# Learned estimates of DFT results for real and hypothetical materials (not first-principles results)

formula  symmetry  system  method  result
Y2Pd6P3  P-62m  (21-31) surface  ML-RPBE  adsorption energy of C by RPBE 2.9 eV
orthorhombic Co5Si  Cmmm  (201) facet  ML-DFT (r2SCAN)  adsorption energy of F by r2SCAN -0.7 eV
tetragonal LaMn4Ni15  P4/mmm  (001) facet  ML-RPBE  adsorption energy of C by RPBE 1.7 eV
orthorhombic La2Y4Te9  Fddd  (100) facet  ML-RPBE  adsorption energy of H by RPBE 0.7 eV
SrMgMn6Ge4  Pmmn  (010) surface  ML-BEEF-vdW, on RPBE's structures  adsorption energy of OOH by BEEF-vdW 1.8 eV
monoclinic Ta2CuAuN6  P21  (100) facet  an ML model of the study of adsorption in HSE06+D4 (starting from r2SCAN's structures)  adsorption energy of F by HSE06+D4 0.2 eV
Rh5In4Ga  I4/mcm  (310) surface  ML-RPBE  adsorption energy of H by RPBE -0.4 eV
tetragonal Au4NiGe  P4/nbm  (001) facet  an ML model of the study of adsorption in HSE06+D4 (starting from r2SCAN's structures)  adsorption energy of OH by HSE06+D4 0.8 eV
monoclinic K6Sr6Al5Pd14Ru  C2/c  (001) facet  an ML model of the study of adsorption in HSE06 (starting from r2SCAN's structures)  adsorption energy of C by HSE06 3.7 eV
Ce3FeSi3  C2/m  (20-1) surface  an ML model of the study of adsorption in HSE06 (starting from r2SCAN+rVV10's structures)  adsorption energy of CO by HSE06 -1.7 eV
tetragonal Fe2Cu3  I4/mmm  (118) facet  an ML model of the study of adsorption in HSE06 (starting from r2SCAN's structures)  adsorption energy of CO by HSE06 -1.5 eV
NbMo2Cr  F-43m  (100) surface  ML-RPBE  adsorption energy of CO by RPBE -2.1 eV